Estimates for ideal, clean interfaces

Calculations on an YbHg(110)/Ca₂Al₂O₅(010) junction with ML-r2SCAN+rVV10 (remark: this method failed a lab check: work of separation) yield a work of separation of 1.81 J/m².

Calculations on a LaGa₂(101̄2)/BaAg₂(112) junction with ML-r2SCAN+rVV10 yield a work of separation of 1.47 J/m².

Calculations on a Hf₅Ge₃(101̄0)/CoAl(110) junction with ML-r2SCAN+rVV10 yield a work of separation of 4.06 J/m².

With ML-r2SCAN+rVV10, we obtain for a FePt(101)/CaTe(100) junction (remark: this method failed a lab check: work of separation) a work of separation of 1.23 J/m².

Calculations on a PdTe(101̄0)/MgGeAs₂(110) junction with ML-r2SCAN+rVV10 (remark: this method failed a lab check: work of separation) yield a work of separation of 0.94 J/m².

With ML-r2SCAN+rVV10, we obtain for an YSe(100)/Ti₂AlN(0001) junction a work of separation of 2.17 J/m².

With ML-r2SCAN+rVV10, we obtain for a BaAg₅(0001)/Ba₂BiSbO₆(0001) junction (remark: this method failed a lab check: work of separation) a work of separation of 1.22 J/m².

Calculations on a MoP(101̄0)/Xe(100) junction with ML-r2SCAN+rVV10 (remark: this method failed a lab check: work of separation) yield a work of separation of 0.19 J/m².

With ML-r2SCAN+rVV10, we obtain for P4/nmm NdSF(001) on P213 ZrOS(100) a work of separation of 1.49 J/m².

Calculations on a MgSe₂(100)/BaHI(001) junction with ML-r2SCAN+rVV10 yield a work of separation of 0.54 J/m².

With ML-r2SCAN+rVV10, we obtain for a Ba₃SiO₅(001)/TaON(100) junction a work of separation of 1.59 J/m².

With ML-r2SCAN+rVV10, we obtain for a Na(111)/Cs₂P₃(001) junction (remark: this method failed a lab check: work of separation) a work of separation of 0.28 J/m².

Calculations on Sb(0001) on Mo-terminated MoB₂(0001) with ML-r2SCAN+rVV10 (remark: this method has passed no lab check, and failed one on pairs that react) yield a work of separation of 2.03 J/m².

With ML-r2SCAN+rVV10, we obtain for an Ag₂BaSnS₄(001)/NaI(100) junction a work of separation of 0.25 J/m².

With ML-r2SCAN+rVV10, we obtain for a TaRu(101)/MnAs(101̄0) junction a work of separation of 2.78 J/m².

Calculations on a WN(0001)/CaF₂(110) junction with ML-r2SCAN+rVV10 (remark: this method failed a lab check: work of separation) yield a work of separation of 0.76 J/m².

Calculations on a MoP(101̄0)/HfSi₂(010) junction with ML-r2SCAN+rVV10 yield a work of separation of 3.42 J/m².

Calculations on a MnPt(001)/MgS(100) junction with ML-r2SCAN+rVV10 (remark: this method failed a lab check: work of separation) yield a work of separation of 1.1 J/m².

Calculations on Pm-3m LaSn3(111) on Pm-3m NdB6(111) with ML-r2SCAN+rVV10 yield a work of separation of 1.18 J/m².

Calculations on Pb(001) on Si₂N₂O(010) with ML-r2SCAN+rVV10 (remark: this method failed its lab check) yield a work of separation of 0.8 J/m².

With ML-r2SCAN+rVV10, we obtain for a HfIr₃(100)/Sn(110) junction a work of separation of 3.87 J/m².

Calculations on C2/c Ta6S(001) on P63/mmc Nb4AlC3(0001) with ML-r2SCAN+rVV10 yield a work of separation of 4.19 J/m².

Calculations on a TmIn₃(111)/bcc W(110) junction with ML-r2SCAN+rVV10 yield a work of separation of 3.24 J/m².

Calculations on Sr(001) on Mo₂C(101) with ML-r2SCAN+rVV10 (remark: this method has passed no lab check, and failed one on pairs that react) yield a work of separation of 1.92 J/m².

Calculations on a SrIn₂P₂(0001)/CaSb₂O₆(101̄1) junction with ML-r2SCAN+rVV10 yield a work of separation of 1.69 J/m².

Calculations on an Y₃Ge₄(001)/CaMoO₄(101) junction with ML-r2SCAN+rVV10 (remark: this method failed a lab check: work of separation) yield a work of separation of 1.11 J/m².

With ML-r2SCAN+rVV10, we obtain for P6/mmm YSi2(10-10) on P4/mmm TiAlN2(001) [rock salt (100)] a work of separation of 2.58 J/m².

With ML-r2SCAN+rVV10, we obtain for Sc(0001) on IrO₂(101) (remark: this method has passed no lab check, and failed one on pairs that react) a work of separation of 6.74 J/m².

Calculations on a Ba₃As₂O₈(011̄2)/hexagonal Si₃N₄(101̄0) junction with ML-r2SCAN+rVV10 yield a work of separation of 1.98 J/m².

Calculations on a NbTe₂(101̄)/Hf₂N₂S(011̄1) junction with ML-r2SCAN+rVV10 (remark: this method failed a lab check: work of separation) yield a work of separation of 0.77 J/m².

Calculations on I4/mmm ZrH2(101) on Fm-3m NdSe(100) with ML-r2SCAN+rVV10 yield a work of separation of 1.2 J/m².

Calculations on Pm-3m ErMg(111) on Fm-3m Rh(111) with ML-r2SCAN+rVV10 yield a work of separation of 4.18 J/m².